Estimated by a model fitted to DFT

zinc-blende InP, Ge interstitial [0] / ML-r2SCAN / migration energy: 0.83 eV
HfZrO4 in Pc, chromium migration by the interstitial mechanism, ordered ferroelectric, charge 0 / ML-estimated HSE06 / kinetic barrier to long-range diffusion: 2.1 eV
GeO2 in P42/mnm, As interstitial in the +5 charge state, rutile / surrogate r2SCAN / migration barrier: 1.29 eV
zinc-blende ZnTe, substitutional Ti on the Zn sublattice diffusing with a Zn vacancy carrying total charge -3 / surrogate HSE06 / migration enthalpy: 1.51 eV
TiO2 in I41/amd, vanadium migration by the interstitial mechanism, anatase, charge +2 / surrogate DFT-r2SCAN / migration barrier: 1.2 eV
ZrO2, Y atom at an interstitial site with charge +1, monoclinic / ML-HSE06 / migration barrier: 2.23 eV
AlN, substitutional Re on the Al sublattice diffusing with a Al vacancy [-4], wurtzite / ML-estimated r2SCAN / activation energy for migration: 2.61 eV
rock-salt MgO, +3 state of Br_i / estimated r2SCAN / migration barrier: 1.44 eV